## trigonal calcium cobalt vanadium oxide Ca$_{30}$CoVO$_{32}$ (P$\bar{3}$1m)
ML-r²SCAN+U shifted to the HSE06 gap results
birefringence at a wavelength of 589 nm: 0.0071

## monoclinic C$_8$H$_{14}$O$_5$ (P2$_1$)
ML-r²SCAN+rVV10 shifted to the HSE06 gap results
birefringence at a wavelength of 589 nm: 0.031

## orthorhombic cesium lithium aluminum phosphide Cs$_2$LiAlP$_2$ (Ibam)
ML-r²SCAN+rVV10 shifted to the HSE06 gap results
birefringence at a wavelength of 589 nm: 0.151

## trigonal GeMnCrCl$_6$ (P312)
ML-r²SCAN+U+rVV10 shifted to the HSE06 gap results
birefringence at a wavelength of 589 nm: 0.055

## Ca4Ga7AlO16 (Pm)
ML-r²SCAN shifted to the HSE06 gap results
birefringence at a wavelength of 589 nm: 0.0199

## Fr2Be3Sb3At2Br7O6 (P-1)
ML-r²SCAN+rVV10 shifted to the HSE06 gap results
birefringence at a wavelength of 589 nm: 0.226

## orthorhombic rubidium cadmium iodide RbCdI$_3$ (Pba2)
ML-r²SCAN+rVV10 shifted to the HSE06 gap results
birefringence at a wavelength of 589 nm: 0.041

## RbBP2O7 (P21/c)
ML-r²SCAN shifted to the HSE06 gap results
birefringence at a wavelength of 589 nm: 0.0142

## orthorhombic rubidium lead cobalt fluoride RbPb$_2$Co$_2$F$_{11}$ (Imm2)
ML-r²SCAN+U shifted to the HSE06 gap results
birefringence at a wavelength of 589 nm: 0.032

## rhombohedral BSF (R3m)
ML-r²SCAN+rVV10 shifted to the HSE06 gap results
birefringence at a wavelength of 589 nm: 0.52

## monoclinic C$_{16}$H$_{12}$Br$_2$N$_4$ (P2$_1$/c)
ML-r²SCAN+rVV10 shifted to the HSE06 gap results
birefringence at a wavelength of 589 nm: 0.61

## tetragonal As$_6$H$_{32}$C$_{35}$O$_6$ (I$\bar{4}$)
ML-r²SCAN+rVV10 shifted to the HSE06 gap results
birefringence at a wavelength of 589 nm: 0.0224

## CsAg3S2 (P-3m1)
ML-r²SCAN shifted to the HSE06 gap + spin-orbit coupling results
birefringence at a wavelength of 589 nm: 0.251

## orthorhombic sodium indium gallium sulfide NaIn$_2$GaS$_3$ (Pnnm)
an ML model of an independent-particle absorption spectrum (r²SCAN, shifted to HSE06's gap) results
birefringence at a wavelength of 589 nm: 0.42

## monoclinic magnesium zinc selenide MgZnSe$_2$ (Cm)
ML-r²SCAN+rVV10 shifted to the HSE06 gap results
birefringence at a wavelength of 589 nm: 0.0174

## orthorhombic cesium platinum germanide Cs$_2$PtGe$_2$ (Cmcm)
ML-r²SCAN+rVV10 shifted to the HSE06 gap results
birefringence at a wavelength of 589 nm: 1.47

## rhombohedral CeNa2KH6 (R3)
ML-r²SCAN+rVV10 shifted to the HSE06 gap results
birefringence at a wavelength of 589 nm: 0.0169

## monoclinic SrAsSe$_3$ (P2$_1$/c)
ML-r²SCAN+rVV10 shifted to the HSE06 gap results
birefringence at a wavelength of 589 nm: 0.122

## ZnTaF6 (C2/m)
ML-r²SCAN+rVV10 shifted to the HSE06 gap results
birefringence at a wavelength of 589 nm: 0.027

## monoclinic MgSbO$_2$F (P2$_1$/m)
ML-r²SCAN+rVV10 shifted to the HSE06 gap results
birefringence at a wavelength of 589 nm: 0.162

## tetragonal strontium barium oxide SrBa$_3$O$_4$ (P4/mmm)
ML-r²SCAN shifted to the HSE06 gap results
birefringence at a wavelength of 589 nm: 0.0039

## monoclinic CaTaNiSO$_8$ (C2)
ML-r²SCAN+U shifted to the HSE06 gap results
birefringence at a wavelength of 589 nm: 0.47

## BeAsPO6 (R3)
ML-r²SCAN+rVV10 shifted to the HSE06 gap results
birefringence at a wavelength of 589 nm: 0.0164

## monoclinic sodium bismuth chloride Na$_3$BiCl$_6$ (C2)
ML-r²SCAN shifted to the HSE06 gap + spin-orbit coupling results
birefringence at a wavelength of 589 nm: 0.029

## orthorhombic silver chromium titanium selenide AgCrTiSe$_4$ (Ima2)
ML-r²SCAN shifted to the HSE06 gap results
birefringence at a wavelength of 589 nm: 0.35

## triclinic Ge$_6$H$_8$O$_4$ (P$\bar{1}$)
ML-r²SCAN+rVV10 shifted to the HSE06 gap results
birefringence at a wavelength of 589 nm: 0.144

## Ge9H21CuIAs3 (P-1)
ML-r²SCAN+rVV10 shifted to the HSE06 gap results
birefringence at a wavelength of 589 nm: 0.135

## monoclinic magnesium zinc cadmium sulfide MgZn$_{15}$Cd$_7$S$_{30}$ (P2$_1$)
ML-r²SCAN shifted to the HSE06 gap results
birefringence at a wavelength of 589 nm: 0.053

## RbScPo2 (P63/mmc)
ML-r²SCAN shifted to the HSE06 gap + spin-orbit coupling results
birefringence at a wavelength of 589 nm: 0.57

## orthorhombic strontium scandate (SrSc$_2$O$_4$) (Pnma)
ML-r²SCAN shifted to the HSE06 gap results
birefringence at a wavelength of 589 nm: 0.044

## trigonal CsCaWReO$_8$ (P3m1)
ML-r²SCAN shifted to the HSE06 gap results
birefringence at a wavelength of 589 nm: 0.0184

## tetragonal strontium manganese oxide Sr$_3$MnO$_5$ (P4/nmm)
ML-r²SCAN+U shifted to the HSE06 gap results
birefringence at a wavelength of 589 nm: 0.082